C$_{8}$H$_{8}$N$_{2}$O in P$\bar{1}$, nitrogen self-interstitial by ML-HSE06 (remark: further charges may be stable) → transition level above valence band (+1/0) 0.97 eV